According to ML-r2SCAN+rVV10, amorphous silicon zinc tungsten oxide (Zn/(Si+Zn+W) = 0.38, W/(Si+Zn+W) = 0.23) (remark: a learned potential made the glass) has a density ρ of 4.39 g/cm^3.

At the ML-r2SCAN+U+rVV10 level, Ni2Ge3O8 (C2/m) shows an estimated energy band gap of 3.19 eV.

According to ML-r²SCAN, Ba3Sr32Ni4Ge3 (I4/mmm) has a heat of formation of -0.09 eV atom⁻¹.

According to ML-r2SCAN+U and HSE06, CaCu2V2O8 (P21/c) has a total (electronic + ionic) dielectric constant of 10.3.

At the ML-r²SCAN level, amorphous Ni60Y30Hf10 oxide (remark: a learned potential made the glass) shows a static dielectric constant of 16.2.

At the ML-r²SCAN level, gadolinium metaborate (P21/c) shows a hole effective mass m_p* of 5.3 mₑ.

According to ML-r2SCAN+rVV10, a Pd (111)/Al2O3 (0001) (corundum structure) stack (remark: this method failed a lab check) has a work of separation W_sep of 1.30 J/m^2.

According to ML-r2SCAN+rVV10, Sb(0001) on Si-ended RuSi(111) (caesium chloride structure) (remark: this method failed a lab check) has a work of separation W_sep of 1.15 J/m^2.

At the ML-HSE06 with spin-orbit coupling where it matters, over all directions level, NaLiSe (Pnma) shows an electron effective mass m* of 0.259 mₑ.

According to ML-r²SCAN, La4AlSbPd4 (P-3m1) has a free-carrier plasma frequency of 2.45 eV.

At the ML-r2SCAN+rVV10 with HSE06 band edges level, a Pd (111)/MgF2 (101) (rutile structure) stack shows an n-type SBH of 3.94 eV.

At the ML-r²SCAN level, a (11-22) slab of Pt2GaSi (P-6m2) shows an E_vac − E_F of 4.72 eV.

At the ML-r²SCAN level, Mg8Pd2Ag (C2/m) shows a rigidity modulus of 24.6 GPa.

According to ML-r2SCAN+rVV10, amorphous Al–Sn–Se–S (28 at.% Al, 7 at.% Sn, 51 at.% Se and 14 at.% S) (remark: a learned potential made the glass) has a formation energy per atom of -0.80 eV atom⁻¹.

According to ML-r2SCAN with hybrid band edges, the B2O3–InAs interface (remark: a learned potential made the glass; this method failed a lab check) has a ΔE_c (B2O3 minus InAs) of 5.11 eV.

According to ML-r²SCAN, Ca3Sn2O7 (Cmc21) has a hole effective mass m_p* of 7.3 mₑ.

At the ML-r²SCAN level, TaVMn2 (Pmma) shows a bulk elastic modulus of 138 GPa.

According to an ML model of a dielectric-dependent hybrid+SOC, Na0.5Ag0.5SbO3/LaSc0.5In0.5O3 on KNbO3(001) (remark: this method failed a lab check) has a band offset CBM(LaSc0.5In0.5O3) − CBM(Na0.5Ag0.5SbO3) of 3.95 eV.

According to an ML model of a dielectric-dependent hybrid+SOC, the junction between Ba0.5Pb0.5Sn0.5Ti0.5O3 and KNbO3, (001) orientation, at the in-plane lattice constant of SrTiO3 (remark: this method failed a lab check) has a band offset CBM(KNbO3) − CBM(Ba0.5Pb0.5Sn0.5Ti0.5O3) of -1.52 eV.

According to ML-r²SCAN, Hf3Ti6Al3W2 (Cm) has a free-carrier plasma frequency of 1.87 eV.

At the ML-r²SCAN level, SrCd2F6 (C2/c) shows a total (electronic + ionic) dielectric constant of 8.6.

According to an ML model of a dielectric-dependent hybrid+SOC, the junction between CaTi0.5Sn0.5O3 and KNbO3, (001) orientation, at the in-plane lattice constant of Sr0.5Pb0.5SnO3 (remark: this method failed a lab check) has a band offset VBM(CaSn0.5Ti0.5O3) − VBM(KNbO3) of -0.53 eV.

According to ML-r²SCAN, LaPt4Ge12 (P6222) has a free-carrier plasma frequency of 2.96 eV.

At the ML-HSE06 level, ordered Ti0.5Hf0.5O2 (P-421m) shows an ion-clamped dielectric constant of 5.03.